A fitted model's guesses for materials that may not exist.

- BiTiNbO6 (Pna21): ML-DFT (r2SCAN) predicted lowest direct bandgap 2.89 eV